{"compound": "GaGeTe(0001) [R-3m]/Rb2TeCl6(111) [Fm-3m] junction", "method": "ML-r²SCAN+rVV10 with HSE06 band edges", "VBO (film − the substrate) [eV]": 1.98}